ML-r2SCAN and r2SCAN+rVV10 predicts that Au1 P1 Se4 (P-1, No. 2) has an electronic permittivity of 7.40.